A fitted model's guesses for possibly hypothetical materials (not first-principles results).

ML-r2SCAN predicts that SbW6Mo5 [Pmm2, #25] has a predicted energy gap of 0.00 eV.
ML-r²SCAN+U predicts that LuFe7(PO4)8 [P1] has a predicted energy gap of 3.15 eV.
ML-r2SCAN predicts that Sr2C6S [P-3m1, #164] has a predicted energy gap of 0.00 eV.
ML-r2SCAN predicts that Cu2Sr3O5 [Immm, #71] has a predicted energy gap of 0.88 eV.